A fitted model's guesses for known or invented materials (not first-principles results):

- FrSnP (R3m): ML-r²SCAN shifted to the HSE06 gap with spin–orbit coupling ordinary refractive index at 589 nm 3.9